A fitted model's guesses for real and hypothetical materials:

[ML-r2SCAN+rVV10] AlInN2(010) [wurtzite (10-10)]/CaS(100) interface (remark: this method failed a lab check): work of separation = 0.87 J m-2
[ML-r2SCAN+rVV10] Fm-3m ThGe(100) on Fm-3m Co2FeAl(110) (remark: this method failed a lab check): work of separation = 2.77 J m-2